Surrogate-model predictions

Formula & Method & Remark & Ideal work of separation (W_sep) [J m-2] \\
\hline
film of trigonal Ti₆O(0001) on rhombohedral Bi₂GeTe₄(0001) & ML-predicted r2SCAN+rVV10 & this method failed a lab check: work of separation & 1.88 \\